Estimates, from a fitted model

Columns: ML-estimated incompressibility [GPa]; ML-estimated atomic volume Ω [Å³]
Fe2CaSm2O7: 160, 12.14
Ti2Zr: 100, 19.58
NaTiPb2O6: 110, 12.90
Zr2AgP3O12: 100, 14.26
CsSi3: 26, 28.7
NaGa0.06Al0.94Si2O6: 140, 10.03
FeLi2Ge3O8: 110, 10.77
GaKGeO4: 52, 15.55
Li0.4Cs0.6BH4 (Pnma): 13, 12.79
CrPCu2: 120, 12.51
Ir2Ti4Se: 190, 15.85
SnSc2O5: 170, 12.90
ZrPt2: 200, 17.01
Na2GeW3O8: 130, 11.85
SiSc6S8: 80, 19.71
Pt2Ti4O: 220, 14.06
Cd2AuSr: 51, 24.7
ZnBi2O4: 57, 15.52
TiPd2: 170, 15.06
FeOS: 130, 12.72
Ru0.7Ir0.3: 320, 13.69
Bi2Gd4O (I4/mmm): 65, 26.3
VFeP: 200, 11.75
CdK2Br4: 15, 33.9